Crystal & Space group & Theory & Result \\
\hline
trigonal NaRaVO$_4$ (sodium radium vanadium oxide) & P3m1, #156 & ML-r2SCAN & effective mass of a hole (m*$_h$) 4.2 mₑ \\
triclinic C$_{10}$H$_8$Cl$_2$N$_2$OSV & P$\bar{1}$, #2 & ML-r²SCAN+rVV10 & effective mass of a hole (m*$_h$) 19.6 mₑ \\
Sr3Dy2Mn2WO12 & P21 & ML-r²SCAN+U & effective mass of a hole (m*$_h$) 1.65 mₑ \\
triclinic BaCr$_2$(SeO$_3$)$_4$ & P$\bar{1}$, #2 & ML-r²SCAN+U & effective mass of a hole (m*$_h$) 8.7 mₑ \\
rhombohedral Ca$_3$LaAlO$_6$ (calcium lanthanum aluminum oxide) & R$\bar{3}$c, #167 & ML-r2SCAN & effective mass of a hole (m*$_h$) 2.48 mₑ \\
rhombohedral Sb$_2$Te$_2$S & R3m, #160 & ML-r²SCAN+rVV10 & effective mass of a hole (m*$_h$) 0.265 mₑ \\
orthorhombic LaSO$_4$ & Pbca, #61 & ML-r²SCAN+rVV10 & effective mass of a hole (m*$_h$) 5.0 mₑ \\
triclinic C$_{16}$H$_{26}$Cl$_2$N$_4$O$_4$Mn & P$\bar{1}$, #2 & ML-r²SCAN+rVV10 & effective mass of a hole (m*$_h$) 29.5 mₑ \\
orthorhombic BiSc$_3$Se$_6$ (bismuth scandium selenide) & Pnma, #62 & ML-r²SCAN+rVV10, without spin-orbit coupling, averaged at 300 K, over all directions & average hole effective mass 0.93 mₑ \\
rhombohedral RbZn$_7$Pd$_7$TaF$_{48}$ & R3, #146 & ML-r2SCAN & effective mass of a hole (m*$_h$) 17.0 mₑ \\
trigonal BaMnTeO$_6$ & P312, #149 & ML-r2SCAN & effective mass of a hole (m*$_h$) 9.5 mₑ \\
orthorhombic LaAgO$_2$ (lanthanum silver oxide) & Pnma, #62 & ML-r2SCAN & effective mass of a hole (m*$_h$) 2.23 mₑ \\
hexagonal SrLu(BO$_3$)F$_2$ & P6$_3$/m, #176 & ML-r2SCAN & effective mass of a hole (m*$_h$) 5.8 mₑ \\
rhombohedral BaCa$_4$Cu$_2$N$_4$ (barium calcium copper nitride) & R$\bar{3}$c, #167 & ML-r2SCAN & effective mass of a hole (m*$_h$) 4.4 mₑ \\
monoclinic Na$_4$LaCe$_2$NiCl$_{13}$ & Cc, #9 & ML-r²SCAN+rVV10 & effective mass of a hole (m*$_h$) 46 mₑ \\
tetragonal K$_2$SnI$_4$ (potassium tin iodide) & P$\bar{4}$, #81 & ML-r²SCAN+rVV10 & effective mass of a hole (m*$_h$) 1.01 mₑ \\
2D layered perovskite caesium antimony iodide & - & ML-r²SCAN+rVV10 & effective mass of a hole (m*$_h$) 0.76 mₑ \\
tetragonal Bi$_2$SrTiO$_6$ (bismuth strontium titanium oxide) & P4mm, #99 & ML-r2SCAN & effective mass of a hole (m*$_h$) 0.90 mₑ \\
rhombohedral Li$_2$TeI$_3$Cl$_3$ & R$\bar{3}$, #148 & ML-r²SCAN+rVV10 & effective mass of a hole (m*$_h$) 2.10 mₑ \\
triclinic MnGa$_2$TeO$_3$ & P1, #1 & ML-r2SCAN & effective mass of a hole (m*$_h$) 1.99 mₑ \\
tetragonal CaLi$_2$SiSe$_4$ & I$\bar{4}$2m, #121 & ML-r2SCAN & effective mass of a hole (m*$_h$) 0.75 mₑ \\
tetragonal FrCs$_6$Rb$_2$H$_9$ (francium cesium rubidium hydride) & P4$_2$nm, #102 & ML-r²SCAN+rVV10, without spin-orbit coupling, averaged at 300 K, over all directions & average hole effective mass 0.72 mₑ \\
triclinic C$_{12}$H$_{17}$NO$_4$ & P$\bar{1}$, #2 & ML-r²SCAN+rVV10 & effective mass of a hole (m*$_h$) 10.4 mₑ \\
tetragonal Sr$_4$Bi$_2$O (strontium bismuth oxide) & I4/mmm, #139 & ML-r2SCAN & effective mass of a hole (m*$_h$) 0.39 mₑ \\
Ca3SeF3 & R-3 & ML-r2SCAN & effective mass of a hole (m*$_h$) 5.9 mₑ \\
monoclinic Ba$_2$Ca$_3$As$_4$ (barium calcium arsenide) & P2$_1$/c, #14 & ML-r²SCAN+rVV10 & effective mass of a hole (m*$_h$) 1.05 mₑ \\
orthorhombic Ge$_3$MoO$_6$ & C222$_1$, #20 & ML-r²SCAN+U & effective mass of a hole (m*$_h$) 2.59 mₑ \\
rhombohedral Zn$_{15}$Sn$_{16}$GeO$_{48}$ & R3, #146 & ML-r2SCAN & effective mass of a hole (m*$_h$) 5.2 mₑ \\
monoclinic RbGaF$_3$ (rubidium gallium fluoride) & P2$_1$/c, #14 & ML-r²SCAN+rVV10 & effective mass of a hole (m*$_h$) 4.2 mₑ \\
triclinic Li$_3$AsO$_4$·8H$_2$O & P1, #1 & ML-r2SCAN & effective mass of a hole (m*$_h$) 29.4 mₑ \\
orthorhombic thallium calcium chloride & Cmcm, #63 & ML-r²SCAN+rVV10 & effective mass of a hole (m*$_h$) 2.01 mₑ \\
orthorhombic Ho$_2$CrS$_4$ (holmium chromium sulfide) & Pca2$_1$, #29 & ML-r2SCAN & effective mass of a hole (m*$_h$) 2.48 mₑ \\